Surrogate-model predictions

{"formula": "ZnS", "sg": "F-43m", "case": "Ta hopping between interstitial positions, zinc-blende, triply positive", "xc": "ML-r2SCAN", "migration barrier [eV]": 1.23}
{"formula": "ZnSe", "sg": "F-43m", "case": "As migration by the interstitial mechanism, zinc-blende, charge 0", "xc": "ML-estimated r2SCAN", "migration barrier [eV]": 0.54}
{"formula": "GeO2", "sg": "P42/mnm", "case": "Se migration by the vacancy mechanism, rutile, on O's site, paired with a vacancy of O, charge +2", "xc": "estimated r2SCAN", "migration barrier [eV]": 2.98}
{"formula": "SiC", "sg": "P63mc", "case": "diffusion of C-site Ta via C vacancies, 4H, singly negative", "xc": "ML-estimated r2SCAN", "migration barrier [eV]": 4.72}
{"formula": "CuAu-I ordered In0.5Ga0.5As", "case": "Cu_i–Si_Ga complex, an ordered alloy", "xc": "ML-estimated HSE06", "E_bind (neutral pair from neutral constituents, isolated defects minus complex) [eV]": -0.29}
{"formula": "AlAs", "case": "P hopping between interstitial positions, triply positive", "xc": "ML-r2SCAN", "migration barrier [eV]": 1.24}
{"formula": "h-BN", "sg": "P63/mmc", "case": "vacancy of B next to interstitial Co", "xc": "ML-estimated HSE06", "E_bind (V_B^{-} + Co_i^{+} -> (V_B–Co_i)^{0}, isolated defects minus complex) [eV]": 4.55}
{"formula": "monoclinic ZrO2", "case": "Re_Zr–As_O complex", "xc": "estimated HSE06", "E_bind (As_O^{-} + Re_Zr^{0} -> (As_O–Re_Zr)^{-}, isolated defects minus complex) [eV]": 0.82}